| Formula | Symmetry | Method | Imaginary part of the interband dielectric function at 0.75 eV |
|---|---|---|---|
| tetragonal Sr4Al2Ni8Ge3Pd3 | P-4m2 | ML-DFT (r2SCAN) | 41.4 |